Properties predicted by machine learning for real and hypothetical materials (not calculations):

When Ca$_{2}$RhSbO$_{6}$ (space group P2$_{1}$/c, No. 14) is calculated with ML-r2SCAN meta-GGA, the shear modulus G is 82 GPa.
We ran ML-HSE06 hybrid DFT on Ac$_{4}$Cd$_{3}$O$_{9}$ (space group R3, No. 146) and found that its predicted energy gap is 2.77 eV.
We ran ML-r2SCAN+U on BaHfFe$_{3}$SbO$_{10}$ (space group P4$_{2}$nm, No. 102) and found that its effective mass of holes is 1.97 m0.
We ran ML-r2SCAN meta-GGA on the (100) surface of TaRu3 (space group P21/m) and found that its E$_{surf}$ is 2.71 J m-2.